Calculated results with some random noise added

Task: estimate the approximate HSE06 result for a nearest-neighbor pair of Nb substituting for Hf and Al in place of one Hf atom in monoclinic HfO2.
Answer: binding energy (positive if they attract) (Al_Hf(-1) + Nb_Hf(+1) → Al_Hf–Nb_Hf(0)) 0.57 eV

Task: estimate the approximate HSE06 result for a C atom occupying a Ge site paired with a C_Ge substitution in diamond-cubic Ge [Fd-3m].
Answer: ε(0/-1) above the valence band maximum 0.69 eV

Task: estimate the approximate HSE06 result for N substituting for C in the first coordination shell of a single N atom replacing C in 3C-SiC.
Answer: pair binding energy at total charge +2 -0.72 eV

Task: estimate the approximate HSE06 result for a vacancy left by a missing P atom immediately neighbouring the Mg_Ga substitutional defect in zinc-blende GaP (remark: v_P can rearrange into a lower defect).
Answer: complex binding energy, Mg_Ga(-1) + v_P(-1) → Mg_Ga–v_P(-2) 0 eV

Q: What does approximate HSE06 give for an Al atom occupying a Si site paired with B on the Si site in β-Si3N4 (remark: the host may rearrange around Al_Si–B_Si(+1))?
A: The binding energy (positive if they attract) (Al_Si(0) + B_Si(0) + h⁺ → Al_Si–B_Si(+1)) is 1.27 eV.

Task: estimate the approximate HSE06 result for Y at a Hf site beside Ga on the Hf site in Hf0.5Zr0.5O2 in hafnia's polar orthorhombic form, with Hf and Zr in alternate (001) planes (remark: the host may rearrange around Ga_Hf–Y_Hf(+1); the host may rearrange around Ga_Hf(+1)).
Answer: fixed-charge binding energy (q = +1) 0.96 eV

Q: What does approximate r2SCAN give for interstitial Zr atoms with charge +2 in AlN (wurtzite)?
A: The diffusion barrier (within the (0 0 1) plane) is 1.98 eV.

Task: estimate the approximate HSE06 result for a vacant Al site beside a Cl atom occupying an O site in α-Al2O3 (remark: Cl_O–v_Al can rearrange into a lower defect; v_Al can rearrange into a lower defect).
Answer: binding energy (positive if they attract) (Cl_O(+1) + v_Al(-1) → Cl_O–v_Al(0)) 3.17 eV

Q: What does approximate HSE06 give for the F_O substitutional defect adjacent to the Ge-on-Y substitution in cubic Y2O3 [Ia-3]?
A: The +2/0 charge-state transition energy above the VBM is 3.37 eV.

Q: What does approximate HSE06 give for C on O's site next to interstitial Na in alpha-quartz SiO2 (remark: C_O–Na_i(+1) is lower with its parts further apart)?
A: The binding energy (positive if they attract) (C_O(0) + Na_i(+1) → C_O–Na_i(+1)) is -0.32 eV.

Q: What does approximate HSE06 give for Si replacing a Ga atom paired with the In vacancy in InGaZnO4 [P2/m] (an ordered alloy) (remark: Si_Ga–v_In can rearrange into a lower defect)?
A: The Fermi-level-dependent binding energy at mid-gap is 1 eV.

Q: What does approximate r2SCAN give for Sn migration by the vacancy mechanism in BN [F-43m] (zinc-blende, on B's site, paired with a vacancy of B, charge -2)?
A: The migration barrier (in all three dimensions) is 4.33 eV.

Task: estimate the approximate HSE06 result for the nearest-neighbour pair of a vacant Zn site and an empty Se lattice site in zinc-blende ZnSe.
Answer: charge-conserving binding energy for v_Se(+2) + v_Zn(-1) → v_Se–v_Zn(+1) 1.83 eV

Q: What does approximate HSE06 give for Pt in place of one Si atom paired with a H interstitial in c-Si?
A: The binding energy (positive if they attract) (Fermi level at the valence band's top) is 0.97 eV.

Task: estimate the approximate HSE06 result for a vacant O site paired with substitutional Al on the Si site at nearest-neighbour distance in Si2N2O [Cmc21] (remark: at or just beyond a band edge in HSE06).
Answer: transition level above valence band (-1/-2) 6.3 eV

Task: estimate the approximate HSE06 result for an Y_Zr substitution beside Al replacing a Zr atom in monoclinic ZrO2 (remark: the host may rearrange around Al_Zr–Y_Zr(0)).
Answer: 0/-2 charge-state transition energy above the VBM 1.94 eV